{"formula": "tetragonal Cu2Pd", "sg": "I4/mmm", "xc": "ML-r2SCAN meta-GGA", "interband ε2 (1 eV)": 25.4}
{"formula": "tetragonal NbPt12Tl3", "sg": "P4/mmm", "xc": "ML-r2SCAN meta-GGA", "interband ε2 (1 eV)": 38.8}
{"formula": "hexagonal VMoCo6", "sg": "P-6m2", "xc": "ML-r2SCAN meta-GGA", "interband ε2 (1 eV)": 49.5}
{"formula": "hexagonal AlPtNi", "sg": "P-62m", "xc": "ML-r2SCAN meta-GGA", "interband ε2 (1 eV)": 38.2}
{"formula": "tetragonal MgGePd2Rh11", "sg": "I4/mmm", "xc": "ML-r2SCAN meta-GGA", "interband ε2 (1 eV)": 83}
{"formula": "hexagonal BiCu3Zn2", "sg": "P6/mmm", "xc": "ML-r2SCAN meta-GGA", "interband ε2 (1 eV)": 46.7}
{"formula": "tetragonal PrHf2TaNb8Ir2", "sg": "I4/m", "xc": "ML-r2SCAN meta-GGA", "interband ε2 (1 eV)": 51.5}
{"formula": "monoclinic Ca4Ga2Sn2Bi3", "sg": "Pm", "xc": "ML-r²SCAN+rVV10", "interband ε2 (1 eV)": 18.5}
{"formula": "tetragonal Ba2Pd3PtP4", "sg": "P-4m2", "xc": "ML-r2SCAN meta-GGA", "interband ε2 (1 eV)": 25.0}
{"formula": "tetragonal Y5Ta2Ag", "sg": "I4/mcm", "xc": "ML-r2SCAN meta-GGA", "interband ε2 (1 eV)": 41.3}
{"formula": "La14V2Ge7Te6Rh8", "sg": "P-3m1", "xc": "ML-r²SCAN+rVV10", "interband ε2 (1 eV)": 16.7}
{"formula": "hexagonal Ca4Zn4In3Ni8Sn3", "sg": "P6_3/mmc", "xc": "ML-r2SCAN meta-GGA", "interband ε2 (1 eV)": 36.2}
{"formula": "orthorhombic ScIr6Al5", "sg": "Immm", "xc": "ML-r2SCAN meta-GGA", "interband ε2 (1 eV)": 29.2}
{"formula": "La3Y4ZnPd2", "sg": "Amm2", "xc": "ML-r2SCAN meta-GGA", "interband ε2 (1 eV)": 41.4}
{"formula": "monoclinic La8AgSb2", "sg": "C2/m", "xc": "ML-r2SCAN meta-GGA", "interband ε2 (1 eV)": 41.6}
{"formula": "Zr4ZnSiMo4", "sg": "P-1", "xc": "ML-r2SCAN meta-GGA", "interband ε2 (1 eV)": 46.2}
{"formula": "InZrPd", "sg": "I4mm", "xc": "ML-r2SCAN meta-GGA", "interband ε2 (1 eV)": 28.7}
{"formula": "VMo5", "sg": "Cmmm", "xc": "ML-r2SCAN meta-GGA", "interband ε2 (1 eV)": 31.8}
{"formula": "tetragonal Co9Ga8Sn2", "sg": "P4/mmm", "xc": "ML-r2SCAN meta-GGA", "interband ε2 (1 eV)": 26.5}
{"formula": "cubic Mn11Ge5", "sg": "Pm-3m", "xc": "ML-r2SCAN meta-GGA", "interband ε2 (1 eV)": 29.2}
{"formula": "orthorhombic YCu4Si2", "sg": "Cmmm", "xc": "ML-r2SCAN meta-GGA", "interband ε2 (1 eV)": 22.5}
{"formula": "orthorhombic LuScIn4Ni2", "sg": "Cmcm", "xc": "ML-r2SCAN meta-GGA", "interband ε2 (1 eV)": 29.9}
{"formula": "trigonal Ti4Hg2BRh3", "sg": "P3m1", "xc": "ML-r2SCAN meta-GGA", "interband ε2 (1 eV)": 35.0}
{"formula": "tetragonal HfPd5Te2", "sg": "I4/mmm", "xc": "ML-r2SCAN meta-GGA", "interband ε2 (1 eV)": 14.7}